formula	method	remark	ΔEf [eV per atom]
a-Ga16Ge7Se77	ML-r2SCAN+D3	a learned potential made the glass	-0.22
a-As13Ga23S64	ML-r2SCAN+D3	a learned potential made the glass	-0.38
a-Ge20S31Sb10Si24Te15	ML-r2SCAN+D3	a learned potential made the glass	-0.16
a-S63Sb10Se27	ML-r2SCAN+D3	a learned potential made the glass	0.03
amorphous Sb46Ti33Sc21 oxynitride with 35% N	ML-r2SCAN	a learned potential made the glass	-1.83
a-Ta0.55Si0.45O2.275	ML-r2SCAN	a learned potential made the glass	-2.93
amorphous Al36Sr32Ti20Si12 oxide	ML-r2SCAN	a learned potential made the glass	-3.21
a-Y0.59Ge0.41O1.705	ML-r2SCAN	a learned potential made the glass	-3.05
amorphous As73Al22Sc5 oxynitride with 17% N	ML-r2SCAN	a learned potential made the glass	-1.94
a-Ta0.54Si0.46O2.27	ML-r2SCAN	a learned potential made the glass	-2.93
a-S0.8As0.1Se0.1	ML-r2SCAN+D3	a learned potential made the glass	0.03
non-crystalline 89.4SiO2·6.4Al2O3·4.3TiO2	ML-r2SCAN	a learned potential made the glass	-2.94